Surrogate-model predictions

{"formula": "rhodium(100)/zinc(0001) stack", "xc": "ML-estimated r²SCAN+rVV10", "interfacial work of separation [J/m^2]": 4.05}